These calculated values have been blurred a little, so none is exact

{"formula": "gallium nitride", "case": "Fe–vacancy defect pair (Fe_Ga–Vac_Ga)", "xc": "approximate HSE06", "E_bind (Fe_Ga^{0} + Vac_Ga^{0} ⇌ (Fe_Ga–Vac_Ga)^{0}, isolated defects minus complex) [eV]": -0.18}
{"formula": "monoclinic hafnia", "sg": "No. 14", "case": "N–Ta defect pair (N_O–Ta_Hf)", "xc": "approximate HSE06", "E_bind (E_F at midgap, isolated defects minus complex) [eV]": 0.44}
{"formula": "h-BN", "sg": "P63/mmc", "case": "vacancy of B next to a vacancy of N", "xc": "approximate HSE06", "remark": "the host may rearrange around v_B–v_N(+2); the host may rearrange around v_B–v_N(+1)", "E_CBM - E(+2/+1) [eV]": 5.41}
{"formula": "β-gallium(III) oxide", "case": "F–vacancy defect pair (F_O–Vac_Ga)", "xc": "approximate HSE06", "remark": "v_Ga can rearrange into a lower defect", "E_bind (F_O^{+1} + Vac_Ga^{-3} ⇌ (F_O–Vac_Ga)^{-2}, isolated defects minus complex) [eV]": 1.83}
{"formula": "ordered Hf0.5Zr0.5O2", "sg": "No. 7", "case": "La–Y defect pair (La_Zr–Y_Hf), chemically ordered alloy", "xc": "approximate HSE06", "remark": "the host may rearrange around La_Zr–Y_Hf(+2); the host may rearrange around La_Zr–Y_Hf(+1)", "E_CBM - E(+2/+1) [eV]": 4.98}
{"formula": "alpha-quartz SiO2", "sg": "P3221", "case": "Mg on Si's site", "xc": "approximate HSE06", "E(-1/-2) - E_VBM [eV]": 2.73}
{"formula": "beta-Si3N4", "sg": "P63/m", "case": "Ge on Si's site next to Ge on Si's site", "xc": "approximate HSE06", "remark": "Ge_Si–Ge_Si(-4) has rearranged away from the named sites; Ge_Si–Ge_Si(-4) may not be converged; some electrons of Ge_Si–Ge_Si(-4) may be the host's own", "E_bind (Ge_Si^{-2} + Ge_Si^{-2} ⇌ (Ge_Si–Ge_Si)^{-4}, isolated defects minus complex) [eV]": -1.28}
{"formula": "germanium", "case": "interstitial H (H_i) diffusion, -1 charge state", "xc": "approximate r²SCAN", "E_m (3D) [eV]": 0.11}